None of the values below was calculated or measured; each is a machine-learned estimate of what the named method would yield. Some random noise has been added.

With surrogate HSE06, the stepwise interstitial binding energy for diamond-cubic germanium containing the H_i defect attached to the vacancy-dopant cluster Bi4V (remark: all defects neutral) is 0.5 eV.
Within the surrogate HSE06 approximation, the incremental interstitial binding energy for a dopant-vacancy complex of composition Al4V in Si with an interstitial cobalt atom attached (remark: all defects neutral) takes the value 1.91 eV.
Within surrogate HSE06, the binding energy (positive if they attract) (between neutral defects) for a substitutional Ag impurity complexed with a Nb interstitial in Si comes to 1.81 eV.
For Ni on Ge's site next to Ta on Si's site in zinc-blende SiGe (F-43m, an ordered alloy), we find the surrogate HSE06 binding energy (positive if they attract) (between neutral defects) to be 2.2 eV.
The surrogate HSE06 number for the binding energy for neutral defects (positive means attraction) of a pair made of vanadium at the silicon position and cobalt at an interstitial site in zinc-blende SiGe (chemically ordered alloy) is 1.50 eV.
If you need the capture energy (drop in energy on adding one neutral interstitial to the neutral cluster) for an extra gold atom between lattice sites trapped by the Be4V complex in silicon-I, surrogate HSE06 gives about 4.1 eV.
We consider an interstitial lithium atom paired with a gallium substitutional on silicon in zinc-blende SiGe (ordered alloy), for which the surrogate HSE06 binding energy (positive if they attract) (between neutral defects) is about 1.37 eV.
For reference, the surrogate HSE06 binding energy (positive if they attract) (between neutral defects) for a nearest-neighbor Ptᵢ–Ru_Si pair in zincblende SiGe (ordered alloy phase) is 1.2 eV.
For interstitial Hf next to interstitial Ru in diamond cubic Si (Fd-3m), the binding energy (neutral pair from neutral constituents, isolated defects minus complex) at the surrogate HSE06 level of theory is 0.99 eV.
Q: What is the surrogate HSE06 binding energy (positive if they attract) (between neutral defects) for the Cu–Cr complex (Cu_Si–Cr_Si) in zinc-blende SiGe (long-range-ordered alloy)? A: about 0.77 eV.
